Machine-learning estimates, not calculations

[ML-predicted DFT-HSE06] zinc blende ZnS (space group #216), Si replacing Zn next to Ge replacing Zn (remark: shallow levels aren't counted): (4+/2+) charge transition level above the VBM = 0.75 eV
[ML-DFT-HSE06] monoclinic HfO2 (space group #14), P replacing O next to N replacing O (remark: shallow levels aren't counted): (2+/0) charge transition level above the VBM = 2.97 eV
[ML-estimated DFT-HSE06] Cu2O (space group Pn-3m), Ti on Cu's site next to interstitial Li (remark: shallow levels aren't counted): (2+/+) charge transition level above the VBM = 1.16 eV
[estimated DFT-HSE06] tetragonal SrTiO3 (space group #140), vanadium interstitial defect next to Al replacing Ti (remark: shallow levels aren't counted): (+/0) charge transition level above the VBM = 2.79 eV
[surrogate DFT-HSE06] CaF2 (space group Fm-3m), Lu on Ca's site next to interstitial Cl (remark: shallow levels aren't counted): (+/0) charge transition level above the VBM = 3.84 eV
[ML-predicted DFT-HSE06] wurtzite GaN, In replacing Ga next to Ag replacing Ga (remark: shallow levels aren't counted): (+/0) charge transition level above the VBM = 0.15 eV
[ML-predicted DFT-HSE06] MgO (space group Fm-3m), O on Mg's site next to interstitial Be (remark: shallow levels aren't counted): (3+/2+) charge transition level above the VBM = 1.41 eV
[estimated DFT-HSE06] diamond cubic Si (space group #227), Mn interstitial defect next to a Cl interstitial defect (remark: shallow levels aren't counted): (2+/+) charge transition level above the VBM = 0.51 eV
[ML-predicted DFT-HSE06] monoclinic ZrO2, Ta replacing Zr next to Ta replacing Zr (remark: shallow levels aren't counted): (+/0) charge transition level above the VBM = 4.52 eV
[ML-DFT-HSE06] diamond-cubic Ge (space group #227), Mn on a lattice site next to Ga on a lattice site (remark: shallow levels aren't counted): (0/-) charge transition level above the VBM = 0.49 eV
[ML-predicted DFT-HSE06] theta-Al2O3, Fe interstitial defect next to Re replacing Al (remark: shallow levels aren't counted): (4+/3+) charge transition level above the VBM = 1.14 eV
[ML-estimated DFT-HSE06] 4H-SiC, N interstitial defect next to Lu replacing C (remark: shallow levels aren't counted): (+/0) charge transition level above the VBM = 1.55 eV